Task: estimate the ML-r2SCAN with hybrid band edges result for a-Sc$_{0.9}$Nd$_{0.1}$O$_{1.5}$ in contact with WSe$_{2}$ monolayer (remark: a learned potential made the glass; this method failed a lab check; 4f levels left out).
Answer: electron barrier from the semiconductor into the insulator 2.2 eV

Task: estimate the ML-r2SCAN with hybrid band edges result for a-Sn$_{0.9}$Al$_{0.1}$O$_{1.95}$ in contact with 4H-SiC (remark: a learned potential made the glass; this method failed a lab check).
Answer: electron barrier from the semiconductor into the insulator -1.8 eV

Q: What does ML-r2SCAN with hybrid band edges give for a-Zr$_{0.8}$Y$_{0.2}$O$_{1.9}$ in contact with GaN (remark: a learned potential made the glass; this method failed a lab check)?
A: The electron barrier from the semiconductor into the insulator is 1.4 eV.

Q: What does ML-r2SCAN with hybrid band edges give for amorphous Y0.9La0.1O1.29N0.14 on 4H-SiC (remark: a learned potential made the glass; this method failed a lab check)?
A: The electron barrier from the semiconductor into the insulator is -0.1 eV.